At the ML-r²SCAN level, monoclinic Fr2Bi2Se3O9F2 [Cm] shows a longitudinal g_max of 225 mV m/N. According to ML-r²SCAN, tetragonal Pd2ZrPtSb2 [I-42d] has a longitudinal g_max of 7 mV m/N. According to ML-r²SCAN+rVV10 and r²SCAN, orthorhombic MgSr2AsP [Cmc2_1] has a longitudinal g_max of 69 mV m/N. According to ML-r²SCAN, tetragonal Be5Na2O6 [P-4m2] has a longitudinal g_max of 11 mV m/N. According to ML-r²SCAN+rVV10 and r²SCAN, monoclinic Zn15BaS16 [Pm] has a longitudinal g_max of 26 mV m/N. According to ML-r²SCAN+rVV10 and r²SCAN, rhombohedral Hg3PS4I [R3m] has a longitudinal g_max of 115 mV m/N. According to ML-r²SCAN+rVV10 and r²SCAN, Pb5H8LiNO4 [P1] has a longitudinal g_max of 105 mV m/N. According to ML-r²SCAN, monoclinic AlNa6F12 [Pc] has a longitudinal g_max of 70 mV m/N.